1. BeLiAl3As4S in P1, No. 1: ML-HSE E_form -0.63 eV atom⁻¹
2. strontium magnesium oxide (SrMg4O8) in R-3m, No. 166: ML-r²SCAN+U E_form -2.18 eV atom⁻¹
3. W2BaAu3 in Pmm2: ML-r²SCAN E_form -0.09 eV atom⁻¹
4. C18H16Cl2N4Pd in P-1, No. 2: ML-r²SCAN+rVV10 E_form -0.05 eV atom⁻¹
5. La2NiRuB2N2 in P-4m2, No. 115: ML-r²SCAN E_form -1.08 eV atom⁻¹
6. La8Al4In7Fe4Au in P4/mbm: ML-r²SCAN E_form -0.43 eV atom⁻¹
7. MnZnCuSi in F-43m: ML-r²SCAN E_form -0.03 eV atom⁻¹
8. La6As2TeSe3 in C2/m, No. 12: ML-r²SCAN+rVV10 E_form -2.10 eV atom⁻¹